Q: What does ML-r2SCAN give for cubic GeN2Sr in Fd-3m?
A: The ε(0) is 24.2.

Task: estimate the ML-r2SCAN result for triclinic Al2P4S14Sr in P-1.
Answer: ε(0) 8.5

Task: estimate the ML-r2SCAN result for cubic FeGaRuTa in F-43m.
Answer: ε(0) 56.6

Q: What does ML-PBE0 give for triclinic InPO4 (indium(III) phosphate) in P-1?
A: The ε(0) is 8.2.

Task: estimate the ML-r2SCAN result for monoclinic Na2O12Te4W in C2/c.
Answer: ε(0) 20.1

Q: What does ML-r2SCAN give for LaNbO4 in Pnma?
A: The ε(0) is 22.4.

Q: What does ML-r²SCAN+U and HSE06 give for LaVF5 in C2/c?
A: The ε(0) is 6.48.

Task: estimate the ML-r²SCAN and HSE06 result for rhombohedral F3SSr3 in R-3.
Answer: ε(0) 9.3

Q: What does ML-r²SCAN+U and HSE06 give for monoclinic Cl15Co2CsPbW2 in P21?
A: The ε(0) is 8.1.

Q: What does ML-r²SCAN and r²SCAN+rVV10 give for monoclinic Li2MgS3Sb2SiTe4 in Pc?
A: The ε(0) is 22.5.

Q: What does ML-r2SCAN give for tetragonal FNdTe in P4/nmm?
A: The ε(0) is 17.4.

Task: estimate the ML-r²SCANh result for CaMg2HgO4 in R-3m.
Answer: ε(0) 10.0

Task: estimate the ML-r2SCAN result for tetragonal Ge2O8SnZr in I-4m2.
Answer: ε(0) 12.9

Q: What does ML-r²SCAN and r²SCAN+rVV10 give for monoclinic AuBr3Cs in C2/m?
A: The ε(0) is 14.2.

Q: What does ML-r²SCAN+rVV10, with HSE06's ε∞ give for triclinic CuO9PTcY in P-1?
A: The ε(0) is 9.3.

Task: estimate the ML-r²SCAN and HSE06 result for pyrochlore Cd2O7Ru2.
Answer: ε(0) 41.0

Task: estimate the ML-r²SCAN+U and HSE06 result for tetragonal InMoO6Sn in P42nm.
Answer: ε(0) 23.5

Q: What does ML-HSE06 give for Hf3TiSn4O12 in Pm?
A: The ε(0) is 27.1.

Q: What does ML-r2SCAN give for Pd4SeS7O24 in P21/c?
A: The ε(0) is 5.97.

Q: What does ML-r²SCAN+U and HSE06 give for rhombohedral CoO10PtTi4 in R-3?
A: The ε(0) is 36.4.

Q: What does ML-r²SCAN+U, with HSE06's ε∞ give for hexagonal CrO5SiTi in P63?
A: The ε(0) is 12.1.

Task: estimate the ML-r²SCAN and r²SCAN+rVV10 result for monoclinic Al2H11LiN2 in P21/c.
Answer: ε(0) 5.11

Q: What does ML-r²SCAN and HSE06 give for orthorhombic BiCsGdO4Rb in Pbcm?
A: The ε(0) is 11.6.

Q: What does ML-r2SCAN give for Li5InS4 in P21/m?
A: The ε(0) is 12.5.

Task: estimate the ML-r2SCAN result for monoclinic BaLi2MnS11Sc5 in Cm.
Answer: ε(0) 22.4

Task: estimate the ML-r2SCAN result for KAlMo2O8 in P21.
Answer: ε(0) 6.00

Task: estimate the ML-r2SCAN result for tetragonal O6Sn2Zr in P42/mnm.
Answer: ε(0) 15.5

Q: What does ML-r2SCAN give for Ba3Na8CdO8 in P-1?
A: The ε(0) is 14.5.

Q: What does ML-HSE06 give for LaYO3 in R-3c?
A: The ε(0) is 39.3.

Q: What does ML-r2SCAN give for tetragonal NaNbNdO5Rb in P4/nmm?
A: The ε(0) is 12.6.

Q: What does ML-r²SCAN and r²SCAN+rVV10 give for hexagonal Hg2Se2 in P-62m?
A: The ε(0) is 20.4.

Q: What does ML-r²SCANh give for YPaTe4 in R-3m?
A: The ε(0) is 24.1.